Surrogate-model predictions

We ran ML-estimated hybrid DFT (HSE06) on F on Si's site next to Ge on Si's site in diamond cubic Si (Fd-3m) (remark: shallow levels aren't counted) and found that its transition level above valence band (+1/0) is 0.74 eV.
When the calcium-calcium pair (Ca_Hf–Ca_Hf) in monoclinic HfO2 is calculated with ML-estimated hybrid DFT (HSE06) (remark: shallow levels aren't counted), the transition level above valence band (-1/-2) is 1.1 eV.